ML estimates.

With ML-r2SCAN meta-GGA, we obtain for TlNbTe3O12 (space group C2) a shear modulus of elasticity of 62 GPa. With ML-HSE06 hybrid DFT, we obtain for Mo2YTlO8 (space group P-3m1) a predicted band gap of 5.15 eV. With ML-r2SCAN+rVV10, we obtain for bilayer CuC3HgH4Ni (remark: this method failed a lab check) an ideal work of separation of 0.320 J/m^2. With ML-HSE06 hybrid DFT, we obtain for Rb2TeS4 (space group C2/m) an optical permittivity ε_opt of 5.16. Calculations on RaB2O4 (space group R-3c) (temperature: 300) with ML-r2SCAN meta-GGA yield a directionally averaged lattice thermal conductivity κl at room temperature for a monoisotopic composition (Peierls–Boltzmann equation, r2SCAN) of 1.09 W/m-K. With an ML model of a dielectric-dependent hybrid + spin-orbit coupling, we obtain for the junction between β-AlGaO3 and β-AlxIn1−xGaO3 (x = 0.5), strained to β-Al0.5Ga1.5O3 (−201) (remark: this method failed a lab check) a VBM of the first layer relative to the second layer of -0.64 eV. Calculations on a Cu3Au (111) coating on Y2SiO5 (001) with ML-r2SCAN+rVV10 with HSE06 band edges yield an n-type barrier height of 3.54 eV. With ML-r2SCAN meta-GGA, we obtain for LiAl(CN2)2 (space group P42/nnm) an optical permittivity ε_opt of 3.23. Calculations on amorphous SiO2/HfO2 with an oxide layer of 75% Sc and 25% Y with ML-r2SCAN meta-GGA (remark: a learned potential made the glass; this method failed a lab check; the HfO2 is largely crystalline) yield a change in threshold voltage of -0.188 V. With ML-HSE06 hybrid DFT, we obtain for a vacant Re site (VRe) in MoReSe4 (space group Pmma) (remark: further charges may be stable) a (0/-) CTL above the VBM of 0.52 eV. With ML-r2SCAN+U+rVV10, we obtain for LaY3Mo4O14 (space group P-1) a formation energy from the elements of -2.97 eV/atom. With ML-r2SCAN with hybrid band edges, we obtain for a-GeO1.71N0.19/4H-SiC (remark: a learned potential made the glass; this method failed a lab check) a conduction band offset (barrier for electrons) of -0.15 eV. Calculations on Se16H16As2O2 (space group P-1) with ML-r2SCAN+rVV10 yield a valence-band hole effective mass of 2.84 m_e. Calculations on SiO2-La2O3-TiO2 glass (molar ratio 69.8:16.3:14) with an ML model of a learned potential yield a density of 3.62 g/cm³. Calculations on Fe4LaCsAs2O13 (space group P21/c) with ML-r2SCAN+U yield a valence-band hole effective mass of 9.6 m_e. Calculations on Li2Sn2S3 (space group P3m1) (calculated at 300 K) with ML-r2SCAN meta-GGA yield a lattice contribution to thermal conductivity in the isotopically pure limit of 1.76 W/m-K. Calculations on the junction between GaAs1−xSbx (x = 0.9375) and Zn0.375Mg0.625S0.5Se0.3125Te0.1875, strained to In0.25Al0.75As (001) with ML-HSE06 + spin-orbit coupling (remark: this method failed a lab check) yield a CBM of the second layer relative to the first layer of 0.06 eV. With ML-r2SCAN meta-GGA, we obtain for Ti3Ge2N2 (space group P-3m1) a formation energy from the elements of -1.20 eV/atom. With ML-r2SCAN+U, we obtain for the (001) face of Ni2RbH3S2O10 (space group C2/m) an ionisation energy of 6.15 eV. With ML-r2SCAN meta-GGA, we obtain for Ru3BaO9 (space group P21/m) a shear modulus of elasticity of 73 GPa. Calculations on CuS2F (space group P-1) with ML-HSE06 hybrid DFT yield a predicted band gap of 0.89 eV. Calculations on the (110) surface of Cs2RbInBiAs (space group Ima2) (from the bulk band edges) with ML-r2SCAN meta-GGA yield an ionisation energy of 2.05 eV. Calculations on Al2Au2La (space group P4/nmm) with ML-r2SCAN meta-GGA yield an intrinsic resistivity at 300 K of 26.9 uOhm cm. With ML-r2SCAN meta-GGA, we obtain for NiGeS (space group Pca21) a shear modulus of elasticity of 87 GPa.